Rough figures, taken from calculations and perturbed at random

formula  symmetry  system  method  remark  result
ZnS  F-43m  vacancy-mediated magnesium diffusion, zinc-blende, on Zn's site, paired with a vacancy of Zn, charge -2  approximate HSE06  -  diffusion barrier (in all three dimensions) 1.17 eV
SiC  -  B on the C site paired with a C vacancy [+1], 4H  approximate r2SCAN  -  kinetic barrier to long-range diffusion (within the (0 0 1) plane) 4.94 eV
Al2O3  C2/m  vacancy-mediated tin diffusion, θ-phase, on Al's site, paired with a vacancy of Al, charge -2  approximate r2SCAN  The r2SCAN search in the smaller supercell gave a path whose top lies 0.3 eV above this path's highest saddle in that same cell  migration energy (along [0 1 0]) 2.77 eV
Y2O3  -  Mg on interstitial sites in the +2 charge state, bixbyite  approximate r2SCAN  -  migration energy (in all three dimensions) 1.1 eV
germanium  -  substitutional B on the Ge sublattice diffusing with a Ge vacancy [-2], unpaired electrons: 1  approximate r2SCAN  The search reached its limit of time before it had tried every likely hop, so a lower path is likelier than usual; At the lowest form or the saddle a carrier is only weakly bound, and spreads over much of the supercell  migration barrier (in all three dimensions) 2.31 eV
ZnSe  F-43m  Al migration by the interstitial mechanism, zinc-blende, charge +3  approximate r2SCAN  In r2SCAN a form with the displaced host atom further from the guest, or the host further rearranged, lies up to 0.2 eV below the lowest compact form  rate-limiting migration barrier (in all three dimensions) 1.23 eV
GaAs  F-43m  Hf(i)(+2), zinc-blende, unpaired electrons: 2  approximate r2SCAN  The search reached its limit of time before it had tried every likely hop, so a lower path is likelier than usual; If the spin changes on the way, to 0 unpaired electrons, the barrier in r2SCAN could be as low as 0.98 eV; If the spin changes on the way, to 0 unpaired electrons, the barrier in HSE06 could be as low as 1.01 eV  activation energy for migration (in all three dimensions) 1.22 eV
InGaAs2  P-4m2  interstitial Ru diffusion, ordered zinc-blende, charge +2  approximate r2SCAN  At the highest saddle the closed shell isn't the lowest electronic state; If the spin changes on the way, to 2 unpaired electrons, the barrier in r2SCAN could be as low as 0.74 eV; If the spin changes on the way, to 2 unpaired electrons, the barrier in HSE06 could be as low as 0.81 eV  rate-limiting migration barrier (within the (0 0 1) plane) 1.05 eV